Surrogate-model predictions for materials that may not exist (not first-principles results):

| compound | space group | system | method | remark | result |
|---|---|---|---|---|---|
| VOF₃ bilayer | - | - | ML-r2SCAN+rVV10 | this method failed a lab check | work of separation 0.230 J/m² |
| Pa3̄ MgTe₂ (100)/Fm3̄m CsF (100) | - | - | ML-r2SCAN+rVV10 | this method failed a lab check | work of separation 0.17 J/m² |
| ZnGa₂SiAs₄ | I4̄2m | - | ML-r2SCAN | - | energy of formation -0.36 eV/atom |
| CsAcTe2 | R-3m | (10-14) surface | ML-r2SCAN | - | ionization energy 4.59 eV |